Approximate values from a learned model for materials that may not exist (not simulated directly)

Compound  Space group  Method  Rms Fermi velocity [×10⁵ m/s]
Ru2Pd2Ta4YCa  I-4m2  ML-r²SCAN  3.3
Au4SrAs2  R-3m  ML-r²SCAN  6.1
Pd6Ag3Ge  P21/m  ML-r²SCAN  5.3
RuNi2Zr3  P4/mmm  ML-r²SCAN  4.1
Al2Cu2PdRhAu2  Fm-3  ML-r²SCAN  7.7
CoTe2I  P-1  ML-r²SCAN+rVV10  3.8
Ga5ZnCo6  Cmmm  ML-r²SCAN  5.3
Ga2CuNb  P4/mmm  ML-r²SCAN  8
Fe5Ga4Sc  P4/mmm  ML-r²SCAN  3.4
Ga2Zn3Ag7  Fmmm  ML-r²SCAN  11
TbSi2Ge2  P6_3/mmc  ML-r²SCAN  8
In5Al3Li4Ra2  P2/m  ML-r²SCAN  5.8
Ag4ZnP2  R-3m  ML-r²SCAN  5.7
ScAuPt6  P4/mmm  ML-r²SCAN  4.2
Rh2SrGe2  P4/nmm  ML-r²SCAN  4.9
Ir8Al8Y3Ca  R3c  ML-r²SCAN  3.8
Ag2SrAs2  P4/nmm  ML-r²SCAN  7.4
Mg2Ag9Zn4  P-6m2  ML-r²SCAN  11
Sc4TeSe  P21/m  ML-r²SCAN  2.1
VTa2Cr  P4/mmm  ML-r²SCAN  4.1
Al2IrMg6  P-62m  ML-r²SCAN  7.4
Pd4Ag4ZnV3  Imma  ML-r²SCAN  3.1
Ir3Ag2Mn  Cmmm  ML-r²SCAN  3.8
CuNi3Y2  R-3m  ML-r²SCAN  3.8